According to ML-DFT-r2SCAN, barium copper oxide (BaCu3O4) [Pm-3n] (at T = 300 K) has a phonon thermal conductivity of the isotopically pure crystal of 9.4 W/m·K.